- Mg2GeO4 [Fd-3m], Mg and Ge on each other's sites, charge: 0: ML-DFT-r2SCAN energy to exchange two nearby atoms 2.8 eV
- Ca(ScF4)2 [C2/m]: ML-r2SCAN+rVV10 energy of formation -3.9 eV per atom
- monoclinic strontium orthotellurate (Sr3TeO6) [C2/m, no. 12], (40-1) surface plane, from the bulk band edges: ML-DFT-HSE06 ionization potential 5.7 eV
- orthorhombic ZnAlON [Pmm2, no. 25]: ML-DFT-r2SCAN static permittivity 9
- MgGeN2 [I-42d], Al on Ge's site: ML-DFT-HSE06 (remark: further charges may be stable) transition level above valence band (0/-1) 0.6 eV
- (110) cubic MgPd2Al surface [Fm-3m, no. 225]: ML-BEEF-vdW, on RPBE's structures adsorption energy of H by BEEF-vdW -0.3 eV
- amorphous B5Cr7Fe88: ML-DFT-r2SCAN (remark: a learned potential made the glass) density 7.5 g/cm³
- (0001) rhombohedral CuZr2N3 surface [R-3m, no. 166]: ML-DFT-r2SCAN ionization potential 4.8 eV
- CdS (110) [F-43m] deposited on TmNiSb (110) [F-43m]: ML-r2SCAN+rVV10 with HSE06 band edges (remark: 4f levels left out) valence offset (film less substrate) -2.0 eV
- (10-14) rhombohedral CdMnO3 surface [R-3, no. 148], from the bulk band edges: ML-DFT-HSE06 ionization potential 7.8 eV
- tetragonal Zr2Ag2Al [P4mm, no. 99]: ML-DFT-r2SCAN shear modulus 46 GPa
- monoclinic Ca3Ge2P4 [P21/c, no. 14], C at the P position, at the defect's most favorable μ limit: ML-r2SCAN with HSE06 band edges (remark: further charges may be stable) formation energy with Fermi level in mid gap 2.3 eV
- amorphous Si72Y28 oxide: ML-DFT-r2SCAN (remark: a learned potential made the glass) formation energy -3.1 eV/atom
- amorphous La53Ti25Nb22 oxide: ML-r2SCAN with HSE06's shift (remark: a learned potential made the glass; this method failed a lab check) predicted Tauc gap 4.6 eV
- trigonal Hf7Sc5Ti12C6N22 [P-3m1, no. 164]: ML-r2SCAN, quasi-harmonic to first order mean linear thermal expansion at 300 K by r2SCAN 7 10⁻⁶/K
- Gd2O3 (110) [Ia-3] deposited on Cu2CdSnS4 (001) [I-42m]: ML-r2SCAN+rVV10 with HSE06 band edges (remark: 4f levels left out) valence offset (film less substrate) -1.6 eV
- (11-20) trigonal Sc4Ge4Te9Se3 surface [P3m1, no. 156]: an ML model of the study of adsorption in HSE06 (starting from r2SCAN's structures) adsorption energy of H by HSE06 -0.1 eV
- amorphous SiO2/HfO2 with an oxide layer of 75% Be and 25% Te: ML-DFT-r2SCAN (remark: a learned potential made the glass; this method failed a lab check; the HfO2 is largely crystalline) threshold shift -0.11 V
- Sn (100) on top of YF3 (001): ML-r2SCAN+rVV10 (remark: this method failed a lab check) work of separation 0.4 J/m²
- triclinic InSe3 [P1, no. 1]: ML-DFT-r2SCAN mean linear thermal expansion at 300 K 14 ppm/K
- monoclinic NaBr·2H2O [P21/c, no. 14]: ML-r2SCAN and r2SCAN+rVV10 static permittivity 4.7
- MnFeGe2 [P4/mmm]: ML-DFT-r2SCAN energy of formation 0.1 eV per atom
- Ta2Ni (110) [I4/mcm] on Pr2O2Se (0001) [P-3m1]: ML-r2SCAN+rVV10 with HSE06 band edges (remark: this method failed a lab check; 4f levels left out) electron barrier 0.7 eV
- film of MoO2 (100) [P42/mnm] on Ge (110) [Fd-3m], coincidence cell 2: ML-r2SCAN+rVV10 (remark: this method failed a lab check) work of separation 1.1 J/m²